None of the values below was calculated or measured; each is a machine-learned estimate of what the named method would yield. Some random noise has been added.

In this work, the work of separation (relaxed, with the impurity staying on whichever surface gives the lower energy) for Co(0001) on X2 oxyorthosilicate-type Y2SiO5(-111) with 2.6 atoms of H per square nanometre trapped beneath the film (remark: not checked against measurements) at the estimated r2SCAN level is 1.0 J/m2.
If estimated r2SCAN is used for Ru(0001) on Ga-ended Ti2GaC(0001) (211 MAX structure) with 7.0e14 atoms/cm² of Cl between them (remark: not checked against measurements), the resulting film-substrate work of separation (including relaxation, with the impurity remaining on the surface where it is more stable) is 0.0 J/m2.
The value we adopt for the estimated r2SCAN+rVV10 relaxed separation work of the interface between Sn(100) and VC(001) (rock salt structure) containing 5.2 atoms/nm² of Cl (remark: this method has passed no lab check, and failed one on pairs that react) is 0.8 J/m2.
The estimated HSE06 data give the neutral-pair binding energy for one W atom in an interstitial position immediately neighbouring substitutional N on the Si site in silicon as 2.1 eV.
The table lists the estimated r2SCAN relaxed separation energy per unit area for a layer of Ru(0001) on a substrate of TaN(10-10) (tungsten carbide structure) with an amount of O equivalent to 0.40 ML sandwiched between them (remark: not checked against measurements) as 0.9 J/m².
